Approximate values: calculated results with some random noise added.

Applied to B in place of Al, Ga or In at the interface of In0.5Al0.5P on In0.5Ga0.5P(001) (1.55×10¹⁴ per cm²), approximate r²SCAN gives the energy to transfer the dopant from the In0.5Al0.5P interior to the interface as 0.0 eV.
According to approximate r²SCAN, the interfacial segregation energy (Ge bulk reference) for substitutional Sb on the Ge site at the GaAs/Ge(110) interface (1.46×10¹⁴ atoms/cm²) equals about -0.1 eV.
The energy to transfer the dopant from the Si0.25Ge0.75 interior to the interface that approximate r²SCAN assigns to the Ge/Si0.25Ge0.75(001) heterojunction with Cu incorporated interstitially at the interface (1.59×10¹⁴ atoms/cm²) (remark: another sort of site lies lower; the alloy is an ordered stand-in) is -0.03 eV.
According to approximate HSE06, the energy to transfer the dopant from the Si0.5Ge0.5 interior to the interface for substitutional Se on Ge or Si sites at the Si0.5Ge0.5/Si(111) interface (1.95×10¹⁴ atoms/cm²) (remark: the alloy is an ordered stand-in) equals -0.03 eV.
The table lists the approximate r²SCAN energy to transfer the dopant from the GaSb interior to the interface for InAs on (001) GaSb with Bi substitution for Sb at the interface (1.33×10¹⁴ atoms/cm²) as about -0.08 eV.
The approximate r²SCAN number for the interfacial segregation energy (Si bulk reference) of the Si-on-Si0.75Ge0.25(001) heterojunction with Tl incorporated on an interfacial Ge or Si lattice site (1.66×10¹⁴ atoms/cm²) (remark: the alloy is an ordered stand-in) is about -0.10 eV.
The approximate r²SCAN value of the interfacial segregation energy (Si bulk reference) for F in an interfacial interstitial site of the Si0.5Ge0.5/Si(111) heterostructure (0.65×10¹⁴ atoms/cm²) (remark: the alloy is an ordered stand-in) is about -0.03 eV.
For substitutional S on Ge or Si sites at the Si0.75Ge0.25/Si(001) interface (1.69×10¹⁴ atoms/cm²) (remark: the alloy is an ordered stand-in), the approximate r²SCAN energy to transfer the dopant from the Si0.75Ge0.25 interior to the interface is -0.02 eV.
According to approximate r²SCAN, the energy to transfer the dopant from the In0.5Al0.5As interior to the interface for Mg in place of Al, Ga or In at the interface of In0.5Al0.5As on In0.5Ga0.5As(001) (1.44×10¹⁴ per cm²) equals -0.11 eV.
For substitutional Te on Ge or Si sites at the Si0.5Ge0.5/Si(110) interface (0.6×10¹⁴ atoms/cm²) (remark: the alloy is an ordered stand-in), the interfacial segregation energy (Si bulk reference) at the approximate r²SCAN level of theory is -0.04 eV.
With approximate r²SCAN, the energy to transfer the dopant from the In0.5Ga0.5As interior to the interface for Te in place of As at the interface of In0.5Al0.5As on In0.5Ga0.5As(001) (0.72×10¹⁴ per cm²) is about 0.06 eV.
This section concerns the Cd-for-Ga or Cd-for-In substitution at the heterointerface of In0.5Ga0.5As on (001)-oriented InP (1.43×10¹⁴ atoms/cm²), whose energy to transfer the dopant from the InP interior to the interface in approximate HSE06 is about -0.3 eV.
At the approximate r²SCAN level, the energy to transfer the dopant from the Al0.5Ga0.5As interior to the interface for Zn in place of Al or Ga at the interface of Al0.5Ga0.5As on GaAs(001) (1.56×10¹⁴ per cm²) is about -0.14 eV.
